Learned estimates of DFT results for possibly hypothetical materials.

With ML-r2SCAN meta-GGA, we obtain for NbAlSrBaO6 (P-1) a B0 of 174 GPa.
Calculations on Os2MgSr3O9 (Ima2) with ML-r2SCAN meta-GGA yield a B0 of 148 GPa.
Calculations on Pd3EuO4 (Pm-3n) with ML-r2SCAN meta-GGA yield a B0 of 185 GPa.
Calculations on Pd2CaGe (Pnma) with ML-r2SCAN meta-GGA yield a B0 of 98 GPa.